bilayer of TiTaS4 by ML-r²SCAN+rVV10 (remark: this method failed a lab check) => work of separation W_sep 0.34 J/m^2
a-Si0.87Nb0.13O2.06 by ML-r²SCAN+rVV10 (remark: a learned potential made the glass) => E-modulus 62 GPa
HfRh/Ga2AsP(001) Schottky junction by ML-r²SCAN with HSE06 band edges (remark: this method failed a lab check) => Schottky barrier to the conduction band 0.9 eV
tetragonal Ti5Si4(001)/tetragonal Pr2O2Te(103) by ML-r²SCAN+rVV10 (remark: this method failed a lab check) => W_sep 1.7 J/m^2
interface of β-(Al0.375Ga0.625)2O3 with β-(Al0.75Ga0.25)2O3 (substrate: β-Al0.5In0.5GaO3(001)) by an ML model of a dielectric-dependent hybrid + SOC (remark: this method failed a lab check) => E_v(β-Al0.75Ga1.25O3) - E_v(β-Al1.5Ga0.5O3) 0.3 eV
TmVFeMo2O9 in P-1 by ML-r²SCAN+U => direction-averaged coefficient of linear thermal expansion (CLTE) at 300 K 7 ppm/°C
amorphous SiO2/HfO2 gate stack with 75% Na–25% Tm oxide dipole layer by ML-r2SCAN (remark: a learned potential made the glass; this method failed a lab check; the HfO2 is largely crystalline) => Vth change -1.34 V
TiO2 in Pbcn, P on Ti's site by ML-HSE06 (remark: further charges may be stable) => (0/+) defect level above the top of the valence band 3.7 eV
Fe (iron) in Im-3m, dilute Al impurity by ML-r2SCAN => solution energy E_sol (elemental solute reference) -0.7 eV
ZrO2 with a Fe3W overlayer, with 2 O/nm² at the interface by ML-r2SCAN (remark: a learned potential made the glass) => work of adhesion W_ad for rigid separation 2.9 J/m^2
Sn3SiO8 in C2/m, (20-1) surface by ML-r2SCAN => surface formation energy 1.2 J/m^2
a-Ge0.24Si0.19Se0.43S0.14 by ML-r²SCAN+rVV10 (remark: a learned potential made the glass) => mass density 3.7 g/cm^3